Estimated by a model fitted to DFT

Crystal, Space group, Case, Theory, Result
NiSi, -, "Ni-site Ba with an adjacent Ni vacancy, orthorhombic", ML-r2SCAN, migration enthalpy 2.62 eV
In2O3, -, "vacancy-assisted Ni on In sites (with V_In) [-4], bixbyite", ML-predicted HSE06, kinetic barrier to long-range diffusion 1.92 eV
Si2N2O, -, "interstitially diffusing Ga with charge -1, orthorhombic", estimated HSE06, migration barrier 0.8 eV
rutile SnO2, -, "interstitial Ga atom, q = +1", ML-estimated HSE06, rate-limiting migration barrier 0.48 eV
Y2O3, Ia-3, "S interstitial in the +2 charge state, bixbyite", surrogate r2SCAN, migration barrier 1.58 eV
zinc-blende ZnS, -, Si on S moving with a neighbouring V_S in charge state 0, ML-r2SCAN, diffusion barrier 2.03 eV
SiC, P63mc, "N migration by the vacancy mechanism, 4H, on C's site, paired with a vacancy of C, charge +1", ML-estimated r2SCAN, rate-limiting migration barrier 4.08 eV
rutile TiO2, -, "H interstitial, q = -1", surrogate r2SCAN, diffusion barrier 0.85 eV